Within ML-DFT (PBEsol), rhombohedral Ga6Ge7Mn21 (R3m) is found to have a phonon-limited resistivity at 300 K of 208 μΩ cm. orthorhombic Ag2Au10InP3Pd5 (Immm) was studied in ML-r2SCAN meta-GGA, where its phonon-limited resistivity at 300 K equals 26.9 μΩ cm. monoclinic La4P3Sb3Zr2 (P2/m) was studied in ML-r2SCAN meta-GGA, where its phonon-limited resistivity at 300 K equals 50 μΩ cm. monoclinic MnSSe (P2_1/m) was studied in ML-r2SCAN meta-GGA, where its phonon-limited resistivity at 300 K equals 92 μΩ cm. Within ML-r2SCAN meta-GGA, hexagonal AlDyGe (P6_3mc) is found to have a phonon-limited resistivity at 300 K of 23.3 μΩ cm. Within ML-r2SCAN meta-GGA, hexagonal N3SrZr2 (P-6m2) is found to have a phonon-limited resistivity at 300 K of 46.2 μΩ cm. Within ML-r2SCAN meta-GGA, TaV2C (P4/nmm) is found to have a phonon-limited resistivity at 300 K of 26.5 μΩ cm. tetragonal As2BaFeNi (I-4m2) was studied in ML-DFT (PBEsol), where its phonon-limited resistivity at 300 K equals 79 μΩ cm. AlGaNi14 (P-31m) was studied in ML-DFT (PBEsol), where its phonon-limited resistivity at 300 K equals 7.4 μΩ cm. Within ML-r2SCAN meta-GGA, Mg4AgIn3 (P4/mmm) is found to have a phonon-limited resistivity at 300 K of 7.9 μΩ cm. Within ML-r2SCAN meta-GGA, rhombohedral titanium disulphide (R-3m) is found to have a phonon-limited resistivity at 300 K of 88 μΩ cm. Within ML-r2SCAN meta-GGA, cubic RuZr (Pm-3m) is found to have a phonon-limited resistivity at 300 K of 4.9 μΩ cm. orthorhombic Bi2CaPd (Cmcm) was studied in ML-r2SCAN meta-GGA, where its phonon-limited resistivity at 300 K equals 45.8 μΩ cm. hexagonal Al3C4Ta2 (P6_3/mmc) was studied in ML-DFT (PBEsol), where its phonon-limited resistivity at 300 K equals 24.2 μΩ cm. Within ML-r2SCAN meta-GGA, tetragonal CaGaIn6NiSr (P-42m) is found to have a phonon-limited resistivity at 300 K of 23.3 μΩ cm. La2Pt4As (P4/mmm) was studied in ML-r2SCAN meta-GGA, where its phonon-limited resistivity at 300 K equals 45.9 μΩ cm. tetragonal MgMnRu2 (P4/mmm) was studied in ML-r2SCAN meta-GGA, where its phonon-limited resistivity at 300 K equals 18.4 μΩ cm. Fe8Rh (I4/mmm) was studied in ML-DFT (PBEsol), where its phonon-limited resistivity at 300 K equals 8.9 μΩ cm. Within ML-DFT (PBEsol), hexagonal Ag2Au3Ga2 (P-62c) is found to have a phonon-limited resistivity at 300 K of 13.5 μΩ cm. Within ML-r2SCAN meta-GGA, orthorhombic GaMnY (Imma) is found to have a phonon-limited resistivity at 300 K of 54 μΩ cm. tetragonal RhRu4 (I4/m) was studied in ML-r2SCAN meta-GGA, where its phonon-limited resistivity at 300 K equals 8.8 μΩ cm. Within ML-r2SCAN meta-GGA, hexagonal Pd3Sb3Ti2 (P6_3/mmc) is found to have a phonon-limited resistivity at 300 K of 112 μΩ cm. Within ML-PBEsol+SOC, monoclinic AsCu2S3 (Cc) is found to have a phonon-limited resistivity at 300 K of 89 μΩ cm. Within ML-r2SCAN meta-GGA, orthorhombic As2Na20Nb3Ti20 (Amm2) is found to have a phonon-limited resistivity at 300 K of 69 μΩ cm. YRh2Ga2 (P4/nmm) was studied in ML-PBEsol+SOC, where its phonon-limited resistivity at 300 K equals 52 μΩ cm. tetragonal CFeMgNi2 (P4/mmm) was studied in ML-DFT (PBEsol), where its phonon-limited resistivity at 300 K equals 34.4 μΩ cm. Within ML-r2SCAN meta-GGA, orthorhombic Ca2CuRh2 (Immm) is found to have a phonon-limited resistivity at 300 K of 10.6 μΩ cm. orthorhombic Co2Cu2Si3Sr (Cmcm) was studied in ML-DFT (PBEsol), where its phonon-limited resistivity at 300 K equals 18.7 μΩ cm. Within ML-r2SCAN meta-GGA, tetragonal AlPbPt5 (P4/mmm) is found to have a phonon-limited resistivity at 300 K of 23.3 μΩ cm. triclinic Ag3Mo2N5Sc6Ta4 (P-1) was studied in ML-r2SCAN meta-GGA, where its phonon-limited resistivity at 300 K equals 49 μΩ cm. Within ML-PBEsol+SOC, cubic Au3In (Pm-3m) is found to have a phonon-limited resistivity at 300 K of 9.7 μΩ cm. tetragonal FeGa2 (I4/mcm) was studied in ML-DFT (PBEsol), where its phonon-limited resistivity at 300 K equals 48 μΩ cm.